Q: What does ML-r2SCAN+rVV10 shifted to the HSE06 gap give for Mo$_7$H$_{13}$BCl$_3$NTi (P2$_1$, #4)?
A: The direct absorption at 589 nm is 2.1 per μm.

Q: What does ML-r2SCAN+U shifted to the HSE06 gap give for Al$_2$VO$_5$(OH) (P2$_1$/c, #14)?
A: The direct absorption at 589 nm is 0.0 per μm.

Task: estimate the ML-r2SCAN shifted to the HSE06 gap result for B$_2$ZnTiO$_6$ (P2$_1$/c, #14).
Answer: direct absorption at 589 nm 0.0 per μm

Q: What does ML-r2SCAN+rVV10 shifted to the HSE06 gap give for CH$_8$B$_4$O$_4$S (P$\bar{1}$, #2)?
A: The direct absorption at 589 nm is 0.0 per μm.

Task: estimate the ML-r2SCAN+rVV10 shifted to the HSE06 gap result for SrCaBeBi$_2$ (Cmc2$_1$, #36).
Answer: direct absorption at 589 nm 17.4 per μm

Q: What does ML-r2SCAN+U+rVV10 shifted to the HSE06 gap give for Np2VCl8 (C2/m)?
A: The direct absorption at 589 nm is 0.0 per μm.

Q: What does ML-r2SCAN+U shifted to the HSE06 gap give for thallium chromate (Pnma, #62)?
A: The direct absorption at 589 nm is 0.0 per μm.

Q: What does ML-r2SCAN shifted to the HSE06 gap + spin-orbit coupling give for ScVIr2Sb2 (Pmn21)?
A: The direct absorption at 589 nm is 26.5 per μm.

Q: What does ML-r2SCAN+rVV10 shifted to the HSE06 gap give for SrPbSe$_2$ (P4/mmm, #123)?
A: The direct absorption at 589 nm is 9.6 per μm.

Q: What does ML-r2SCAN shifted to the HSE06 gap give for dysprosium oxysulfide (P$\bar{3}$m1, #164)?
A: The direct absorption at 589 nm is 0.0 per μm.

Q: What does ML-r2SCAN shifted to the HSE06 gap give for LiHf$_2$(AsO$_4$)$_3$ (R$\bar{3}$c, #167)?
A: The direct absorption at 589 nm is 0.0 per μm.

Q: What does ML-r2SCAN shifted to the HSE06 gap give for Ca$_2$Pt$_3$O$_8$ (C2/m, #12)?
A: The direct absorption at 589 nm is 0.0 per μm.

Q: What does ML-r2SCAN shifted to the HSE06 gap give for NaPa$_8$Sb$_7$Pb$_7$O$_{45}$ (P1, #1)?
A: The direct absorption at 589 nm is 0.0 per μm.

Q: What does ML-r2SCAN+U shifted to the HSE06 gap give for IrFe$_2$Pa$_2$(PO$_4$)$_6$ (R$\bar{3}$, #148)?
A: The direct absorption at 589 nm is 0.2 per μm.

Q: What does ML-r2SCAN+rVV10 shifted to the HSE06 gap give for Sr$_3$Al$_4$GaGe$_3$As$_{11}$ (P4/mbm, #127)?
A: The direct absorption at 589 nm is 4.5 per μm.

Q: What does ML-r2SCAN+U shifted to the HSE06 gap give for LiCrW$_2$O$_8$ (C222$_1$, #20)?
A: The direct absorption at 589 nm is 0.0 per μm.